Estimated by a model fitted to DFT

ML-r²SCAN+rVV10 run on face-centered cubic Th(110)/tetragonal MnIr(110) interface finished: work of separation per unit area = 3.6 J/m^2
ML-r²SCAN+rVV10 run on cubic Ca(111)/cubic RhSi(111) interface finished: work of separation per unit area = 3.15 J/m^2
ML-r²SCAN+rVV10 run on I41/amd YSi2(001) on R-3m CaCN2(01-12) (remark: this method failed a lab check: work of separation) finished: work of separation per unit area = 0.62 J/m^2
ML-r²SCAN+rVV10 run on Pnma PtSi(100) on R-3m LiCoO2(10-14) (remark: this method failed a lab check: work of separation) finished: work of separation per unit area = 2.21 J/m^2
ML-r²SCAN+rVV10 run on P63/mmc LaSeF(10-10) on P-4m2 AlInP2(001) [zincblende (100)] finished: work of separation per unit area = 0.63 J/m^2
ML-r²SCAN+rVV10 run on P-3m1 La2O2S(0001) on Cmce LaOS(110) finished: work of separation per unit area = 0.79 J/m^2
ML-r²SCAN+rVV10 run on cubic AgBr(100)/cubic CsAu(100) interface finished: work of separation per unit area = 0.63 J/m^2
ML-r²SCAN+rVV10 run on Fm-3m Ca(111) on R3m InSe(0001) (remark: this method failed a lab check: work of separation) finished: work of separation per unit area = 1.81 J/m^2